Estimated by a model fitted to DFT

Formula; Space group; System; Functional; Association energy (> 0 is attractive) for neutral defects [eV]
β-Ga2O3; C2/m; Hf on Ga's site next to interstitial Li; ML-estimated HSE06; -0.39
aluminum nitride; -; oxygen–carbon defect pair (O_i–C_N); surrogate HSE06; 1.32